formula	space group	functional	small-sphere absorption in water over the 400–700 nm range [μm²/μm³]
tetragonal Li7Hf14Ti2SnN16	I-4m2	ML-r2SCAN meta-GGA	27.9
V2FeTl	I4/mmm	ML-r2SCAN meta-GGA	10.1
cubic Tl6Pd13Sc4	Im-3m	ML-r2SCAN meta-GGA	16.9
orthorhombic Sc6Rh5Pd	Immm	ML-r2SCAN meta-GGA	23.7
BiNb2S6	C2/m	ML-r²SCAN+rVV10	10.9
cubic CrMn5	F-43m	ML-r2SCAN meta-GGA	12.1
Mn5Te4	I4/m	ML-r2SCAN meta-GGA	12.2
triclinic LaAu2SnSi	P1	ML-r2SCAN meta-GGA	14.9
tetragonal YScZnSiSn	P4/nmm	ML-r2SCAN meta-GGA	13.8
orthorhombic La2Pd9In	Cmmm	ML-r2SCAN meta-GGA	16.3
rhombohedral BaGaRh2	R-3m	ML-r2SCAN meta-GGA	18.3
orthorhombic La6In3Os3RhAu2	Cmmm	ML-r2SCAN meta-GGA	15.9